Estimates from a network trained on simulations:

We ran ML-r2SCAN+U on trigonal TiZn3Bi3Pb2O12 [P3m1] and found that its magnetic moment is 0.00 μB/atom.

When tetragonal Sc3AlRu2 [P4/mmm] is calculated with ML-r²SCAN, the Young modulus is 157 GPa.

When hexagonal Be4Sn2O7 [P63mc] is calculated with ML-r²SCAN, the electron density-of-states effective mass is 1.5 mₑ.

When CuSe2(010) on top of Ca2SnO4(010) is calculated with ML-r2SCAN+rVV10 with HSE06 band edges (remark: this method failed a lab check), the φ_Bp is 2.6 eV.

We ran ML-r²SCAN on SnPd2Pt [P63mc] and found that its imaginary part of the dielectric constant at a wavelength of 633 nm is 20.

When a neutral vacancy on the Mg sublattice (V_{Mg}) in rhombohedral MgBe2Cd2Ni2 [R-3m] is calculated with ML-r²SCAN, the change in net magnetic moment per vacancy is 0.00 Bohr magnetons.

We ran ML-r²SCAN on tetragonal Y8MgFe2Si3Pd6 [P4/mbm] and found that its ω_p,max is 2.7 eV.

When ZnZr4O9 [C2] (at 300 K) is calculated with ML-r²SCAN, the coherences' conductivity κ_C as a percentage of total lattice thermal conductivity is 18.

When tetragonal CrSnOFe [P-4] is calculated with ML-r²SCAN, the width of the photon-energy range with hyperbolic dispersion is 0.08 eV.

When orthorhombic Sc2Fe17W3 [Pmmm] is calculated with ML-r²SCAN, the ratio of bulk modulus to shear modulus is 2.0.

We ran ML-r²SCAN on Ac2IrSbAs2O2 [R3m] and found that its minimum unscreened plasma frequency is 0.2 eV.

When tetragonal CoSn10Mo14W7 [I4/mcm] is calculated with ML-r²SCAN, the SOC-corrected cohesive energy is 5.1 eV atom⁻¹.

We ran ML-r²SCAN on monoclinic Ta4CSe5 [C2/m] and found that its ε_2 at 0.75 eV excluding the intraband (Drude) term is 10.

We ran ML-r²SCAN on orthorhombic HfTi3B4 [Pmm2] and found that its visible light transmission (VLT) through a 10 nm film is 28 %.

When orthorhombic V2NbW [Imma] is calculated with ML-r²SCAN, the width of the photon-energy range with hyperbolic dispersion is 0.00 eV.

When tetragonal RbKSnBr4 [I4mm] is calculated with ML-r2SCAN+rVV10 shifted to the HSE06 gap, the n_⊥c (λ = 589 nm) is 2.4.